Machine-learning estimates, not calculations

diamond cubic Si, single Au atom replacing Si adjacent to Sn on the Si sublattice | ML-estimated HSE06 | binding energy (Fermi level at mid-gap) 0.22 eV
hexagonal La2O3 (space group P-3m1), nearest-neighbour pair of a vacancy on the La sublattice and Ti at a site normally held by La | ML-predicted HSE06 | pair binding energy at total charge -3 0.33 eV
wurtzite ZnO (space group P63mc), Cu_Zn-La_Zn complex | surrogate HSE06 | reaction energy gain for Cu_Zn(0) + La_Zn(+1) + e⁻ → Cu_Zn–La_Zn(0) 0.46 eV
rock-salt MgO, Cl_O-F_O pair | ML-predicted HSE06 | complex binding energy, Cl_O(+1) + F_O(+1) + 2 e⁻ → Cl_O–F_O(0) 0.47 eV
C (space group Fd-3m), scandium replacing a carbon atom paired with a carbon atom at an interstitial site | surrogate HSE06 | binding energy (positive if they attract) (Sc_C(0) + C_i(+1) → Sc_C–C_i(+1)) 4.45 eV
fluorite CeO2, single Zn atom replacing Ce as a nearest neighbour of the F interstitial | ML-HSE06 | energy gain upon Zn_Ce(0) + F_i(0) → Zn_Ce–F_i(0) 1.3 eV
HfZrO4 (space group Pc), Ga in place of one Hf atom next to an extra, interstitial F atom, an ordered alloy | ML-estimated HSE06 | fixed-charge binding energy for Ga_Hf(-3) + F_i(-1) → Ga_Hf–F_i(-4) 0.2 eV
cubic Y2O3 (space group Ia-3), single Sc atom replacing Y immediately neighbouring the Cl-on-O substitution | surrogate HSE06 | complex binding energy, Cl_O(-1) + Sc_Y(0) → Cl_O–Sc_Y(-1) 0.68 eV